ML-r²SCAN gives HfO$_{2}$ covered by crystalline W$_{3}$CdN$_{4}$ (remark: a learned potential made the glass; this method failed a lab check) an effective work function (EWF) of 4.33 eV. ML-r²SCAN gives crystalline MoScN2 on amorphous HfSiO4 with 4.5 O/nm² between them (remark: a learned potential made the glass; this method failed a lab check) an effective work function (EWF) of 5.27 eV. ML-r²SCAN gives In3Tc on amorphous HfO2 with 4.5 O/nm² between them (remark: a learned potential made the glass; this method failed a lab check) an effective work function (EWF) of 4.55 eV. ML-r²SCAN gives Al$_{2}$O$_{3}$ covered by largely disordered Zn$_{3}$Os (remark: a learned potential made the glass; this method failed a lab check) an effective work function (EWF) of 4.02 eV. ML-r²SCAN predicts that HfO$_{2}$ covered by crystalline NbTaN$_{2}$, with 2 interfacial O atoms per nm² (remark: a learned potential made the glass; this method failed a lab check) has an effective work function (EWF) of 4.19 eV. ML-r²SCAN gives HfSiO$_{4}$ covered by La$_{3}$Ni (remark: a learned potential made the glass; this method failed a lab check) an effective work function (EWF) of 3.70 eV. ML-r²SCAN gives Al$_{2}$O$_{3}$ covered by TcZr, with 4.5 interfacial O atoms per nm² (remark: a learned potential made the glass; this method failed a lab check) an effective work function (EWF) of 3.89 eV. ML-r²SCAN gives ZrO$_{2}$ covered by Mg$_{3}$Ir, with 2 interfacial O atoms per nm² (remark: a learned potential made the glass; this method failed a lab check) an effective work function (EWF) of 3.57 eV. ML-r²SCAN predicts that ZrO$_{2}$ covered by crystalline PdW, with 7 interfacial O atoms per nm² (remark: a learned potential made the glass; this method failed a lab check) has an effective work function (EWF) of 5.02 eV. ML-r²SCAN predicts that HfO$_{2}$ covered by crystalline CdTa (remark: a learned potential made the glass; this method failed a lab check) has an effective work function (EWF) of 3.69 eV. ML-r²SCAN predicts that HfO$_{2}$ covered by crystalline Ru$_{3}$Zr, with 4.5 interfacial O atoms per nm² (remark: a learned potential made the glass; this method failed a lab check) has an effective work function (EWF) of 4.38 eV. ML-r²SCAN gives SiO$_{2}$ covered by NbSb (remark: a learned potential made the glass; this method failed a lab check) an effective work function (EWF) of 4.48 eV. ML-r²SCAN predicts that HfO$_{2}$ covered by W$_{3}$Os (remark: a learned potential made the glass; this method failed a lab check) has an effective work function (EWF) of 3.97 eV. ML-r²SCAN gives HfO$_{2}$ covered by BeNi$_{3}$ (remark: a learned potential made the glass; this method failed a lab check) an effective work function (EWF) of 4.23 eV. ML-r²SCAN predicts that HfO$_{2}$ covered by Tl$_{3}$Ba (remark: a learned potential made the glass; this method failed a lab check) has an effective work function (EWF) of 3.36 eV. ML-r²SCAN predicts that HfO$_{2}$ covered by Ru$_{3}$Al, with 4.5 interfacial O atoms per nm² (remark: a learned potential made the glass; this method failed a lab check) has an effective work function (EWF) of 4.59 eV.